Within ML-r2SCAN+rVV10 shifted to the HSE06 gap, C$_{8}$H$_{8}$BrN$_{3}$O$_{2}$S (P$\bar{1}$, #2) is found to have an onset of direct absorption at 10 per μm of 4.21 eV.

Selenium on the aluminum site in Cd$_{3}$Al$_{2}$Se$_{6}$ (cadmium aluminum selenide) (R3, #146) was studied in ML-HSE06 (remark: further charges may be stable), where its transition level below conduction band (0/-1) equals 1.20 eV.